These notes report only estimates from a machine-learned model of what the named methods would give, not calculations or measurements. Some random noise has been added.

Modelling In on a host lattice site at the boundary between Ge(001) and a film of amorphous TiZrO4 (remark: an idealized interface; a learned potential made the glass) with ML-estimated r2SCAN meta-GGA, one finds that the segregation energy (minimum dopant energy over interface sites minus its energy within the semiconductor) is -0.3 eV.
If you need the relaxed adhesion energy (work per area to split the interface, minimized over which surface keeps the impurity) for a film of Cu(111) on aluminium diboride-structured MgB2(10-11) with 4.4e14 Cl atoms per square centimetre at the interface (remark: not checked against measurements), ML-estimated r2SCAN meta-GGA gives 0.0 J/m².
ML-estimated HSE06 hybrid DFT | one O atom adsorbed on the sheet with Sn on the Mo sublattice as its nearest neighbour in single-layer MoSe2 (remark: all defects neutral) | defect-pair binding energy | 1.4 eV
The total cluster binding energy that ML-estimated HSE06 hybrid DFT assigns to the TeBiV complex in Si (remark: all defects neutral) is about 4.7 eV.
Note that the ML-estimated r2SCAN meta-GGA bulk-to-interface segregation energy for one P atom in place of a host Si atom at the boundary between Si(110) and a film of TaGe2 (remark: an idealized interface) is -1.3 eV.
